Machine-learning estimates for materials that may not exist (not first-principles results)

When Ca13Co2 intermetallic (space group C2/m, no. 12) is calculated with ML-DFT (r2SCAN), the spontaneous magnetization is 0.014 T. When ThIr2As (thorium iridium arsenide) (space group P21/c, no. 14) is calculated with ML-DFT (r2SCAN), the spontaneous magnetization is 0.022 T.